Predictions of a model fitted to DFT for known or invented materials (not first-principles results):

CaMgGa2 in Pnma, no. 62 was studied in ML-r²SCAN, where its mean interband ε2 from 800 to 2500 nm equals 30.0.
Within ML-r²SCAN, NbSrGa2 in P21/m, no. 11 is found to have a mean interband ε2 from 800 to 2500 nm of 22.7.
TmPdSn in P-62m, no. 189 was studied in ML-r²SCAN, where its mean interband ε2 from 800 to 2500 nm equals 22.4.
LaAsCd2 in Cmcm, no. 63 was studied in ML-r²SCAN, where its mean interband ε2 from 800 to 2500 nm equals 16.4.